| Compound | Method | Remark | Work of interfacial separation [J m-2] |
|---|---|---|---|
| P42/mnm TaO2(100) on Ima2 Ca2Ga2O5(010) | ML-r2SCAN+rVV10 | this method failed a lab check | 2.16 |
| YP(100) grown on monoclinic Ag$_{2}$GeS$_{3}$(010) | ML-r2SCAN+rVV10 | this method failed a lab check | 0.91 |
| SnF$_{4}$(001) grown on ScPd$_{3}$(110) | ML-r2SCAN+rVV10 | this method failed a lab check | 1.63 |
| PbF$_{4}$(001) grown on Cu$_{2}$ZnGeTe$_{4}$(001) | ML-r2SCAN+rVV10 | this method failed a lab check | 1.49 |